Compound  Symmetry  Case  Theory  Remark  Result
glassy Bi40.7Al4O31.5N23.8  -  -  ML-r2SCAN+rVV10  a learned potential made the glass  Young's modulus 47.7 GPa
K3NaNi4Si4O14  P312  neutral oxygen-site vacancy (VO), O-rich conditions  ML-r2SCAN+U  -  defect formation energy 5.82 eV